Output of a DFT surrogate for materials that may not exist (not calculations)

We ran ML-r²SCAN on Ba4InBi [P4/mmm] and found that its spin-orbit-corrected cohesive energy E_coh is 2.74 eV/atom.